Machine-learning estimates, not calculations

[surrogate r²SCAN+rVV10] hexagonal YGa2(0001)/tetragonal BaTiO3(110) stack (remark: this method failed a lab check: work of separation): work of separation W_sep = 2.05 J m⁻²
[surrogate r²SCAN+rVV10] orthorhombic ZrTe5(010)/tetragonal Ni2B(101) stack: work of separation W_sep = 1.14 J m⁻²